Estimated by a model fitted to DFT

Within estimated HSE06, the Liᵢ–Liᵢ complex in HfO₂ (Pca2₁, no. 29) (remark: shallow levels aren't counted) is found to have a (+2/0) defect level below the bottom of the conduction band of 0.87 eV. Within surrogate HSE06, Cl on O's site next to interstitial vanadium (V, which isn't a vacancy) in theta-Al2O3 (C2/m) (remark: shallow levels aren't counted) is found to have a (+3/+2) defect level below the bottom of the conduction band of 3.7 eV. Within surrogate HSE06, the Nb_{Zn}–S_{O} complex in ZnO (remark: shallow levels aren't counted) is found to have a (+3/+2) defect level below the bottom of the conduction band of 1.07 eV.